# Estimates from a network trained on simulations for possibly hypothetical materials (not simulated directly)

Within ML-hybrid DFT (HSE06), interstitial Y in Ba3Y2AlF13 (P-1) (remark: further charges may be stable) is found to have a (0/+1) charge transition level above the VBM of 2.69 eV.
Within ML-DFT (r2SCAN), (Ga,B)Ox-inserted amorphous SiO2/HfO2 (inserted cations: 75% Ga, 25% B) (remark: a learned potential made the glass; this method failed a lab check; the HfO2 is largely crystalline) is found to have a ΔVth of 0.097 V.
CaU2O6 (Immm) was studied in ML-r2SCAN+U, where its effective mass of electrons equals 3.9 mₑ.
Cl on the O site in NbO2I (Ama2) (Δμ at the growth limit of lowest defect ΔHf) was studied in ML-r2SCAN with HSE06 band edges (remark: further charges may be stable), where its ΔHf (EF = E_VBM + Eg/2) equals 1.13 eV.